{"formula": "orthorhombic TlSe", "sg": "Pnnm", "xc": "ML-DFT-r2SCAN", "bulk modulus [GPa]": 19.8}
{"formula": "monoclinic CsMoF4", "sg": "P2_1/c", "xc": "ML-r2SCAN+U", "electron effective mass [electron masses]": 1.20}
{"formula": "InTaO4", "sg": "P2/c", "case": "at 300 K", "xc": "ML-DFT-r2SCAN", "isotopically pure lattice thermal conductivity [W/(m K)]": 12.3}
{"formula": "VSi2 on InAs(001)", "xc": "ML-r2SCAN with HSE06 band edges", "remark": "this method failed a lab check", "electron barrier [eV]": -0.40}